Estimates, from a fitted model

compound | ML-estimated band gap [eV]
Ca3Y2Si3O12 is 6.72
AgCoO4Rb2Sn is 2.11
Y0.1La0.9InTe2 is 0.56
SrAl2GeS6 is 3.40
Cu0.99Bi0.01O is 1.41
Rb3GaO3 is 3.89
Ba2Sb2S3O2 is 2.40
Gd15B8N25 is 2.99
Rb2Ga2SnS6 is 2.72
Al0.7Cd0.3P0.78S0.22 is 2.45
R-3m Cs4Be0.97Mg0.03As2 is 1.44
I-4 Cu1.95Zn0.275Ba0.825Sn0.96Se4 is 1.41
Cmcm HfTi2N4 is 0.93
NH6Ni0.75Co0.25VO5 is 2.43
P4/nmm YLiOTe is 2.77
Al2GePbSe6 is 2.03
NbCr2AsO8 is 2.64
P-3m1 Rb3H(MoO4)2 is 4.49
NbP4Rb7 is 1.50
PbIn5.9Si0.1Te10 is 0.94
TbP0.15V0.85O4 is 3.57
Rb2SBr6 is 2.06
TbCd3P3 is 1.00
Rb2AgTl3Se6 is 1.30
I6Rb2Zr is 2.17
BaK2GeSe4 is 2.77
KB3H2O5F2 is 7.56
SrFe2Te2S is 0.21
ordered K0.5Na1.5Se is 2.51
La(AlS2)3 is 3.21
RbSbSe3 is 1.61
Mn0.07TePb0.93 is 0.39